Task: estimate the ML-r2SCAN+U result for rhombohedral bismuth cobaltite [R3m].
Answer: elastic constant (C44) 20.6 GPa

Q: What does ML-r2SCAN shifted to the HSE06 gap give for orthorhombic Ba$_{2}$Sc$_{2}$Se$_{5}$ [Pnma]?
A: The onset of direct absorption at 10 per μm is 3.06 eV.

Task: estimate the ML-DFT (r2SCAN) result for β-calcium nitride.
Answer: vibrational free energy (298 K) 18 meV/atom

Q: What does ML-r2SCAN+rVV10 give for C8F24FeN2Ti10Sn4 [I-4]?
A: The elastic constant (C13) is 23 GPa.